Estimated by a model fitted to DFT

Pm-3m PrMg(111) on Fd-3m MgCu2(111) by ML-estimated r2SCAN+rVV10 => work per unit area to separate the interface into two free surfaces 2.32 J m⁻²
diiridium phosphide (111)/titanium disilicide (001) [Cmcm] interface by ML-estimated r2SCAN+rVV10 => work per unit area to separate the interface into two free surfaces 3.94 J m⁻²
IrGe(001)/terbium arsenide (100) interface by ML-estimated r2SCAN+rVV10 => work per unit area to separate the interface into two free surfaces 1.7 J m⁻²
aluminum(001) deposited on VSi-terminated trivanadium silicide (001) by ML-estimated r2SCAN+rVV10 (remark: this method has passed no lab check, and failed one on pairs that react) => reversible work per unit area to separate the interface into two free surfaces 3.19 J m⁻²